Machine-learning estimates, not calculations

| crystal | functional | remark | interfacial work of separation [J/m^2] |
|---|---|---|---|
| tetragonal YSi₂(103) deposited on rutile CoF₂(100) | ML-estimated r2SCAN+rVV10 | this method failed a lab check: work of separation | 1.1 |
| trigonal Ta₂C(101̄0) deposited on hexagonal Ho(101̄0) | ML-estimated r2SCAN+rVV10 | - | 4.57 |
| rhombohedral MoS₂(0001) deposited on orthorhombic PdF₄(100) | ML-estimated r2SCAN+rVV10 | - | 0.63 |
| R-3m Bi(01-12) on I-42d CuInTe2(110) | ML-estimated r2SCAN+rVV10 | this method failed a lab check: work of separation | 0.35 |
| α2-Ti₃Al(101̄0) deposited on monoclinic Ag₂ZnSiO₄(010) | ML-estimated r2SCAN+rVV10 | this method failed a lab check: work of separation | 3.26 |
| cubic V₃Sn(100) deposited on cubic LaPt₂(100) | ML-estimated r2SCAN+rVV10 | - | 3.19 |
| hexagonal Ru(101̄1) deposited on rhombohedral ScAlCO(101̄1) | ML-estimated r2SCAN+rVV10 | this method failed a lab check: work of separation | 2.78 |
| monoclinic HfTe₃(001) deposited on A15 Nb₃Au(100) | ML-estimated r2SCAN+rVV10 | - | 2.01 |
| tetragonal NbP(001) deposited on tetragonal Nb₅Si₃(100) | ML-estimated r2SCAN+rVV10 | - | 4.35 |
| TiAl(101) on B-ended W2B(001) (CuAl2 structure) | ML-estimated r2SCAN+rVV10 | this method has passed no lab check, and failed one on pairs that react | 4.37 |
| B20 PdGa(100) deposited on cubic PbSe(100) | ML-estimated r2SCAN+rVV10 | this method failed a lab check: work of separation | 0.94 |
| TaN(112̄0) (P6̄m2) deposited on cubic Laves phase ScNi₂(110) | ML-estimated r2SCAN+rVV10 | - | 4.17 |
| cubic LaPd₃(110) deposited on cubic HfN(100) | ML-estimated r2SCAN+rVV10 | - | 2.59 |
| orthorhombic Pd₃S(001) deposited on trigonal CaMg₂Sb₂(101̄1) | ML-estimated r2SCAN+rVV10 | this method failed a lab check: work of separation | 1.95 |
| cubic SrHg(111) deposited on rhombohedral BaTiO₃(112̄0) | ML-estimated r2SCAN+rVV10 | this method failed a lab check: work of separation | 1.06 |
| P21212 Pd7Se4(100) on Pm-3m Sr3SnO(100) | ML-estimated r2SCAN+rVV10 | - | 2.24 |